These calculated values have been blurred a little, so none is exact

1. monoclinic HfO$_{2}$ (P2$_{1}$/c, no. 14), Ba-Sr pair (BaHf–SrHf): approximate HSE E(2-/4-) - E$_{VBM}$ 2.52 eV
2. w-AlN, Ca-Y pair (CaAl–YAl): approximate HSE E(0/1-) - E$_{VBM}$ 1.33 eV
3. monoclinic ZrO2 (P21/c), Ti on Zr's site: approximate HSE E(1+/0) - E$_{VBM}$ 0.25 eV